Q: What does ML-r²SCAN give for a (001) slab of Sr-Au compound SrAu2 (space group Immm, no. 71)?
A: The surface energy is 0.75 J/m2.

Q: What does ML-r²SCAN give for lithium aluminum layered double hydroxide chloride (LiAl2(OH)6Cl) (space group P6_3/mcm, no. 193)?
A: The electronic permittivity is 2.40.

Q: What does ML-r2SCAN+rVV10 with HSE06 band edges give for Pd5B2(100) (C2/c) deposited on yttrium indium oxide (11-20) (P6_3cm) (remark: this method failed a lab check)?
A: The electron barrier is 0.57 eV.

Task: estimate the ML-r2SCAN+rVV10 result for In2 Sb1 Te4 (space group P4/nnc, no. 126).
Answer: hole mass 0.73 m_e

Task: estimate the ML-HSE06 + SOC result for the interface of In0.75Ga0.25As0.625Sb0.375 with Al0.9375Ga0.0625As0.3125Sb0.6875 grown on InAs0.3125P0.6875(110) (remark: this method failed a lab check).
Answer: electron barrier from the first layer into the second 0.78 eV

Task: estimate the ML-r2SCAN+rVV10 with HSE06 band edges result for dinickel boride (110) (I4/mcm) deposited on RbDyO2(10-11) (R-3m) (remark: this method failed a lab check; 4f levels left out).
Answer: electron barrier 1.68 eV

Q: What does ML-HSE06 give for a sulfur-on-magnesium antisite defect in magnesium beryllium sulfide (Mg4BeS5) (space group I-4m2, no. 119) (remark: further charges may be stable)?
A: The transition level above valence band (+1/0) is 1.13 eV.

Q: What does ML-r2SCAN+rVV10 give for Ag1 Hg2 Li1 Sc2 Se6 (space group R-3m, no. 166)?
A: The mean electron mass is 0.35 m_e.

Q: What does ML-r²SCAN give for Y2In on InAlAs2(001)?
A: The interface energy is -1.38 J/m².

Q: What does ML-r²SCAN give for As2 F1 O10 Pr5 (space group C2/m, no. 12) (remark: without LO-TO splitting)?
A: The top optical phonon is 748 cm-1.

Task: estimate the ML-r2SCAN+rVV10 result for the ML zirconium diselenide/thallium(10-10) interface.
Answer: unrelaxed work of separation 0.54 J/m²

Task: estimate the ML-r2SCAN+rVV10 result for a-Si-Sn-Ga-O (cation ratio Si:Sn:Ga = 47:33:20) (remark: a learned potential made the glass).
Answer: density 4.08 g/cm³

Q: What does ML-r2SCAN+D4 give for Sc3ZrBi2 (space group P-4m2)?
A: The estimated band gap is 0.00 eV.

Task: estimate the ML-r²SCAN result for Ge/Mo site exchange in C1 Ge1 Mo3 (space group Cmcm, no. 63) (charge: 0).
Answer: energy to exchange two nearby atoms 3.38 eV

Q: What does ML-r2SCAN with HSE06 band edges give for the ScPd3/Cd2SeTe(001) contact (remark: this method failed a lab check)?
A: The electron barrier is -0.08 eV.

Task: estimate the ML-r2SCAN+rVV10 result for a ruthenium(0001)/niobium monoboride (010) stack (remark: this method failed a lab check).
Answer: work of separation 5.09 J/m²